Surrogate-model predictions

| formula | theory | remark | work of separation [J/m²] |
|---|---|---|---|
| P4/nmm InBi (001)/P3$_1$21 AlAsO$_4$ (01$\bar{1}$2) interface | surrogate r2SCAN+rVV10 | this method failed a lab check: work of separation | 0.7 |
| Fm$\bar{3}$m TiC (100)/Fd$\bar{3}$m PrPt$_2$ (110) interface | surrogate r2SCAN+rVV10 | - | 2.6 |
| P63/mmc Hf(10-10) on Fd-3m HfMo2(110) | surrogate r2SCAN+rVV10 | - | 4.5 |
| F-43m AlP(110) on I-42m Cu2ZnGeS4(110) | surrogate r2SCAN+rVV10 | - | 1 |
| Pm-3m ScF3(110) on P-4m2 InGaAs2(100) [zincblende (110)] | surrogate r2SCAN+rVV10 | - | 0.7 |
| P42/mnm Ti2N(110) on P-3m1 Ta2C(10-10) | surrogate r2SCAN+rVV10 | - | 5.2 |
| Cmcm NbB (010)/P4/mmm FePt (001) interface | surrogate r2SCAN+rVV10 | - | 4.4 |
| Pa-3 CuS2(100) on Fm-3m Co2MnGa(110) | surrogate r2SCAN+rVV10 | - | 2.4 |
| Pm-3m LaZn(110) on Fm-3m KI(100) | surrogate r2SCAN+rVV10 | this method failed a lab check: work of separation | 0.4 |
| R-3m CsICl2(01-12) on C2/c Ta2O5(100) | surrogate r2SCAN+rVV10 | - | 0.3 |
| P6$_3$/mmc Ti$_2$AlN (0001)/Pm$\bar{3}$m CoAl (110) interface | surrogate r2SCAN+rVV10 | - | 4.8 |
| I41/amd ScVO4(101) on F-43m ZnSe(110) | surrogate r2SCAN+rVV10 | - | 0.4 |
| Fm$\bar{3}$m SrTe (100)/R$\bar{3}$m MgCN$_2$ (01$\bar{1}$2) interface | surrogate r2SCAN+rVV10 | - | 0.4 |
| Pm$\bar{3}$m YPd$_3$ (111)/Cmcm SnSe (010) interface | surrogate r2SCAN+rVV10 | this method failed a lab check: work of separation | 1.6 |
| Fm$\bar{3}$m NdTe (100)/P6$_3$/mmc GaS (0001) interface | surrogate r2SCAN+rVV10 | this method failed a lab check: work of separation | 0.4 |
| P6$_3$/mmc La (0001)/Fm$\bar{3}$m Pt (111) interface | surrogate r2SCAN+rVV10 | - | 4.6 |
| I4/mcm W2B(211) on Fm-3m HgPo(110) | surrogate r2SCAN+rVV10 | - | 2.3 |
| R-3m Bi(01-12) on I4/mcm Ta5Si3(211) | surrogate r2SCAN+rVV10 | - | 2 |
| Pm$\bar{3}$m YbPd (110)/Pm$\bar{3}$m KMgF$_3$ (110) interface | surrogate r2SCAN+rVV10 | this method failed a lab check: work of separation | 0.9 |
| Ce (001)/YF$_3$ (010) interface | surrogate r2SCAN+rVV10 | this method failed a lab check: a work of adhesion's change between two substrates | 0.8 |
| P6$_3$/mcm Ta$_5$N$_6$ (0001)/Pm$\bar{3}$m LaPd$_3$ (111) interface | surrogate r2SCAN+rVV10 | - | 2.6 |
| P4$_2$/mmc PtS (101)/Pc Ag$_2$ZnSiO$_4$ (010) interface | surrogate r2SCAN+rVV10 | - | 1.2 |
| Im$\bar{3}$m V (110)/P$\bar{3}$m1 TiSe$_2$ (0001) interface | surrogate r2SCAN+rVV10 | - | 2.4 |
| Pb (111)/V$_2$C (110) interface | surrogate r2SCAN+rVV10 | this method has passed no lab check, and failed one on pairs that react | 2.2 |